Estimates, from a fitted model

# ML-estimated band gap E_g [electronvolts]; ML-estimated incompressibility [GPa]; ML-estimated room-temperature thermal conductivity [W/(m K)]; ML-estimated high-frequency dielectric constant; ML-estimated atomic volume [Å³]
GaKS₂ = 3.65 31.5 2.77 4.07 24.9
Mn₀.₄Fe₀.₆In₂O₄ = 2.07 165 5.8 4.20 12.68
RuS1.87Se0.03 = 1.38 189 16.8 13.3 14.70
Cs₂SnBr₃.₃₄Cl₂.₆₆ = 3.51 10.5 0.56 3.01 33.6
Bi₂ZnO₄ = 2.55 57 1.60 5.2 15.52
CuBaSO = 1.51 58 1.72 5.4 19.94
Sb1.9Bi0.1S3 = 1.58 29.1 0.98 12.3 24.4
CdSmKSe₃ = 2.43 28.6 1.13 5.5 29.1